Neural-network predictions for real and hypothetical materials (not calculations):

## ScAl2TlAs4 (#215)
ML-r2SCAN and r2SCAN+rVV10 results
static k value: 13

## film of Ir3Pb on a-HfO2, with 2 interfacial O atoms per nm²
ML-r²SCAN results
remark: a learned potential made the glass; this method failed a lab check
EWF: 4.9 eV

## Ru3Ge2 (#11)
ML-r²SCAN results
heat of formation: -0.1 eV/atom

## Ca6Al2Sn (Immm)
ML-r²SCAN results
heat of formation: -0.3 eV/atom

## film of HfY on a-SiO2
ML-r²SCAN results
remark: a learned potential made the glass; this method failed a lab check
EWF: 3.2 eV

## Sc2Sb on Si(110)
ML-r2SCAN with HSE06 band edges results
remark: this method failed a lab check
E_c − E_F at the interface: 0.3 eV

## AlInP2(100) [P-4m2] [zincblende (110)] covered by Y2C3(110) [I-43d]
ML-r2SCAN+rVV10 with HSE06 band edges results
remark: this method failed a lab check
E_c − E_F at the interface: 0.9 eV

## amorphous SiO2/HfO2 with an oxide layer of 50% B and 50% La
ML-r²SCAN results
remark: a learned potential made the glass; this method failed a lab check; the HfO2 is largely crystalline
ΔV_T: -0.47 V